Predictions of a model fitted to DFT for known or invented materials (not calculations).

With ML-r²SCAN, we obtain for Mo2AuN in R-3m an interband ε2 (1.5 eV) of 32.9.